1. Sn12Ni4La (space group Im-3, #204): ML-r2SCAN spin polarisation of current 15 %
2. Fe2TaLa (space group Immm, #71): ML-r2SCAN spin polarisation of current 17 %
3. RuRhFe6 (space group R-3m, #166): ML-r2SCAN spin polarisation of current 52 %
4. ScMn2Ba3O9 (space group P-3m1, #164): ML-r²SCAN+U spin polarisation of current -99 %
5. Re9TiZr2N18 (space group P-3m1, #164): ML-r2SCAN spin polarisation of current -7 %
6. Sc6Mn2Ga3NiB8C (space group P4/mmm): ML-r2SCAN spin polarisation of current 3 %
7. CuFeInTa3Se4 (space group R-3m, #166): ML-r²SCAN+rVV10 spin polarisation of current -3 %
8. Au9Cr2Hf (space group P4/mmm, #123): ML-r2SCAN spin polarisation of current -10 %
9. Ir2Co3La8 (space group C2/m, #12): ML-r2SCAN spin polarisation of current 3 %
10. Mo6SnGe (space group Pm-3): ML-r2SCAN spin polarisation of current -1 %
11. Ti2PtMnMg2 (space group P-6m2): ML-r2SCAN spin polarisation of current 16 %
12. MnZrN (space group Pnma, #62): ML-r2SCAN spin polarisation of current -23 %